Estimates, from a fitted model

For each compound: ML-estimated forbidden gap [electron volts]; ML-estimated linear expansion coefficient [10⁻⁶ K⁻¹]; ML-estimated highest phonon frequency [cm⁻¹]; ML-estimated elastic modulus [GPa]
VRuO4 (vanadium ruthenium oxide) is 0.46 7.1 804 195
CuAuO2 is 1.01 9 620 64
Zn0.9Sn0.1S (zinc tin sulfide) is 2.96 7.6 339 77
AuF4KO12 is 2.35 34 1235 21.0
BaAlSnH (barium aluminum tin hydride) is 0.56 16 1150 71
Cl2Te5Zn6 is 2.17 15 261 45.2
Zn2Ge0.02Si0.98O4 (Pnma) is 5.54 2.7 990 108
KYBi6Se11 is 0.58 16 189 44.6
TeIrSi3 is 0.84 8 467 146
Li7O24Pt2Te6Y3 is 2.67 16 769 85
HfS0.6Se1.4 is 1.33 12 297 61
Na2P2S7Sn is 2.47 21 573 26.7
As2BeGe is 1.44 6.2 555 128
Sm5Ge3O13 (P63/m) is 5.10 7.4 806 133
BaO11P2V2 is 2.46 10 1237 93
CdBi2Se4 (cadmium bismuth selenide) is 0.63 14 176 46.1